# Predictions of a model fitted to DFT for real and hypothetical materials (not calculations)

According to ML-r2SCAN+U, the (111) facet of Mn2CrO4 in C2/c, no. 15 (from the bulk band edges) has an IP of 4.62 eV.
At the ML-r2SCAN+rVV10 level, the NiAl (110)/PbWO4 (101) interface (remark: this method failed a lab check) shows an ideal work of separation of 0.58 J/m2.
According to ML-HSE06, Bi_Cd in AgCd2BiSe4 in I-42m, no. 121 (remark: further charges may be stable) has a (+/0) CTL above the VBM of 1.17 eV.
According to ML-r2SCAN+rVV10, the (10-10) facet of ZrTiCr2Ag2S8 in P-6m2, no. 187 has an IP of 5.73 eV.